Neural-network predictions for real and hypothetical materials (not simulated directly)

- KTa$_{0.75}$Sb$_{0.25}$O$_{3}$/Ba$_{0.5}$Sr$_{0.5}$Sn$_{0.75}$Ge$_{0.25}$O$_{3}$ heterojunction, (001) orientation, at the in-plane lattice constant of Ca$_{0.5}$Pb$_{0.5}$SnO$_{3}$: an ML model of a dielectric-dependent hybrid + SOC (remark: this method failed a lab check) ΔE$_{v}$ (first layer relative to the second layer) -0.05 eV
- Co$_{2}$Sb$_{3}$AsO$_{12}$ (P2$_{1}$2$_{1}$2$_{1}$): ML-r²SCAN+U and HSE06 ε$_{∞}$ 4.13
- NaKSn2O3 (R-3m): ML-r²SCAN+rVV10 formation energy per atom -1.60 eV/atom
- (210) Li$_{2}$CaI$_{4}$ surface (P4$_{1}$22): ML-r²SCAN+D4 E$_{surf}$ 0.24 J m-2
- MoTe$_{2}$ monolayer/VN (100): ML-r²SCAN+rVV10 unrelaxed separation energy per unit area 0.61 J m-2
- LiBiSe$_{2}$ (Cmc2$_{1}$), lithium self-interstitial: ML-hybrid DFT (HSE06) (remark: further charges may be stable) donor level (+/0) above E$_{v}$ 1.55 eV
- Rh6BeMg4Al (P21), (110) surface: ML-DFT (r2SCAN) E$_{surf}$ 1.86 J m-2
- In$_{0.0625}$Al$_{0.875}$Ga$_{0.0625}$N/Al$_{0.375}$Ga$_{0.625}$N heterojunction, (0001) orientation, at the in-plane lattice constant of AlN: ML-HSE06 + SOC (remark: this method failed a lab check) ΔE$_{v}$ (first layer relative to the second layer) -0.35 eV
- cubic VN (100) on hexagonal Hf (0001): ML-r²SCAN+rVV10 (remark: this method failed a lab check) ideal work of separation 3.71 J m-2
- Sc2O3 (Ia-3), F on O's site: ML-r²SCAN with HSE06 band edges (remark: further charges may be stable) donor level (+/0) above E$_{v}$ 5.12 eV
- BaMnLiP (P4/nmm): ML-DFT (r2SCAN) bulk elastic modulus 29.3 GPa
- amorphous Si72Al28 oxynitride with 36% N: ML-r²SCAN+rVV10 (remark: a learned potential made the glass) formation energy relative to the pure elements -2.25 eV/atom
- Lu$_{2}$Ti$_{2}$O$_{7}$ (Fd$\bar{3}$m): ML-DFT (r2SCAN) bulk elastic modulus 212 GPa
- (110) Sc$_{3}$Ag$_{4}$Al$_{4}$ surface (Immm): ML-DFT (r2SCAN) E$_{surf}$ 1.31 J m-2
- BaMnTe$_{4}$O$_{10}$ (P4$_{2}$/nbc): ML-r²SCAN+U modulus of elasticity in shear 23.2 GPa
- (112) GdY$_{2}$Ge$_{2}$ surface (P4/nmm): an ML model of the study of adsorption in HSE06+D4 (starting from r²SCAN+rVV10's structures) HSE06-D4 E$_{ad}$ of S -3.56 eV
- Cu$_{2}$ZnSnSeS$_{3}$ (Cm), at a temperature of 300 K: ML-DFT (r2SCAN) lattice thermal conductivity without isotope scattering 8.3 W/(m·K)
- InFeF$_{6}$ (R$\bar{3}$), at a temperature of 300 K: ML-r²SCAN+U lattice thermal conductivity without isotope scattering 5.2 W/(m·K)
- (100) PdNpO$_{4}$ surface (C2/m): ML-DFT (r2SCAN) H adsorption energy (r2SCAN) -1.10 eV
- La$_{3}$AgIn$_{2}$Se$_{8}$ (I$\bar{4}$2d), silver antisite on the indium site: ML-hybrid DFT (HSE06) (remark: further charges may be stable) acceptor level (0/-) above E$_{v}$ 0.28 eV
- InAlS$_{3}$ (Cmc2$_{1}$): ML-r²SCAN+rVV10, quasi-harmonic to first order average linear CTE at 300 K (r2SCAN) 9.6 ×10⁻⁶ K⁻¹
- ZnRu4Si3 (P4/mmm), (103) surface: ML-DFT (r2SCAN) work function Φ 4.75 eV
- (111) Rh$_{2}$TiSn surface (Pmma): ML-DFT (r2SCAN) work function Φ 4.28 eV
- orthorhombic CrB (010)/orthorhombic Gd$_{3}$GaO$_{6}$ (110) stack: ML-r²SCAN+rVV10 with HSE06 band edges (remark: this method failed a lab check; 4f levels left out) n-type Schottky barrier height 1.76 eV